ML-r2SCAN+rVV10 gives Co(0001) deposited on Co2Si-structured Ni2Si(100) (remark: this method failed a lab check) a work of separation of 3.84 J/m².

ML-r2SCAN meta-GGA predicts that BaTiSi3 (space group P63/mmc) has an incompressibility of 80 GPa.